Predictions of a model fitted to DFT (not simulated directly).

Crystal & Symmetry & Method & Energy of formation [eV/atom] \\
\hline
Hf2TaMoC4 & P63/mmc & ML-r2SCAN meta-GGA & -0.7 \\
Ti2MnNiInCu & P4/nmm & ML-r2SCAN meta-GGA & -0.2 \\
Ir2Be9Si & R3m & ML-r2SCAN meta-GGA & -0.5 \\
Hf4WO2 & Cmcm & ML-r2SCAN meta-GGA & -1.6 \\
Cs2ZnH4 & Pnma & ML-r2SCAN meta-GGA & -0.3 \\
MgInNiHgRu & Pm & ML-optB86b-vdW & 0.0 \\
AgS3 & Im-3m & ML-r2SCAN meta-GGA & 0.1 \\
BaZn3Fe6Si2S17 & Cmc21 & ML-r2SCAN+rVV10 & -0.8 \\
RbNb2PAu10 & Pc & ML-r2SCAN meta-GGA & -0.2 \\
MnAl3Ni8RhPb & I4mm & ML-r2SCAN meta-GGA & -0.3 \\
Al6Fe4B2As3P9 & Fdd2 & ML-HSE06+D3 & -0.4 \\
Na2Mg2Cd5Te4S4 & P-1 & ML-r2SCAN+rVV10 & -0.9 \\
CoB4 & Pmmn & ML-r2SCAN meta-GGA & 0.0 \\
VSiF6 & R-3 & ML-r2SCAN+U & -3.4 \\
Y4FeZn3 & Amm2 & ML-r2SCAN meta-GGA & -0.2 \\
Ag2Au3In2 & C2/m & ML-r2SCAN meta-GGA & -0.1 \\
Mn2CrVSe6 & R3 & ML-r2SCAN meta-GGA & -0.8 \\
NbVSi4 & P2 & ML-r2SCAN meta-GGA & -0.5 \\
Cu17InAl11 & Pmmm & ML-r2SCAN meta-GGA & -0.2 \\
SrZr2RuSb & P4/nmm & ML-r2SCAN meta-GGA & -0.7 \\
Ca4Lu2Mn3In9 & C2 & ML-r2SCAN meta-GGA & -0.4 \\
Eu2Ir12P7 & P-6 & ML-r2SCAN meta-GGA & -0.7 \\
CaLa5Ni4Pt2 & C2/m & ML-r2SCAN+rVV10 & -0.5 \\
BeSiO3 & Ibam & ML-r2SCAN meta-GGA & -3.0 \\